Estimated by a model fitted to DFT

crystal; method; remark; result
Sn(100) on B-ended MgB2(10−14) (aluminium diboride structure); ML-r2SCAN+rVV10; this method has passed no lab check, and failed one on pairs that react; work of separation (WoS) 1.33 J/m²
NbGa3(112)/lanthanum gallate (100) interface; ML-r2SCAN+rVV10; this method failed a lab check: work of separation; work of interfacial separation 1.18 J/m²
AlTi4N3(0001)/barium zincate (0001) interface; ML-r2SCAN+rVV10; this method failed a lab check: work of separation; work of interfacial separation 1.8 J/m²
indium tantalate (010)/nickel titanate (10-11) interface; ML-r2SCAN+rVV10; -; work of interfacial separation 1.33 J/m²
Fm-3m ZrO2(110) on C2/c SnNb2O6(100); ML-r2SCAN+rVV10; -; work of interfacial separation 1.29 J/m²
palladium(111)/Pd5B2(100) interface; ML-r2SCAN+rVV10; -; work of interfacial separation 3.72 J/m²
palladium(100)/barium zincate (01-12) interface; ML-r2SCAN+rVV10; this method failed a lab check: work of separation; work of interfacial separation 1.5 J/m²
tetragonal yttrium disilicide (001)/LaMg(100) interface; ML-r2SCAN+rVV10; -; work of interfacial separation 2.64 J/m²